compound & functional & remark & result \\
\hline
GaAs$_{0.9375}$P$_{0.0625}$/Al$_{0.25}$Ga$_{0.75}$As heterojunction, strained to GaAs (110) & ML-HSE06 + spin-orbit coupling & this method failed a lab check & valence-band edge of GaAs$_{0.9375}$P$_{0.0625}$ above that of Al$_{0.25}$Ga$_{0.75}$As 0.12 eV \\
In0.75Al0.25P/GaAs0.8125P0.1875 on GaAs(001) & ML-HSE06 + spin-orbit coupling & this method failed a lab check & valence-band edge of In$_{0.75}$Al$_{0.25}$P above that of GaAs$_{0.8125}$P$_{0.1875}$ -0.45 eV \\
In$_{0.875}$Al$_{0.125}$As$_{0.125}$P$_{0.875}$/In$_{0.375}$Al$_{0.5625}$Ga$_{0.0625}$As$_{0.75}$P$_{0.25}$ heterojunction, strained to GaAs (001) & ML-HSE06 + spin-orbit coupling & this method failed a lab check & valence-band edge of In$_{0.875}$Al$_{0.125}$As$_{0.125}$P$_{0.875}$ above that of In$_{0.375}$Al$_{0.5625}$Ga$_{0.0625}$As$_{0.75}$P$_{0.25}$ -0.03 eV \\
InAs$_{0.8125}$Sb$_{0.1875}$/In$_{0.125}$Al$_{0.875}$Sb heterojunction, strained to GaAs$_{0.258}$Sb$_{0.742}$ (001) & ML-HSE06 + spin-orbit coupling & this method failed a lab check & valence-band edge of InAs$_{0.8125}$Sb$_{0.1875}$ above that of In$_{0.125}$Al$_{0.875}$Sb -0.14 eV \\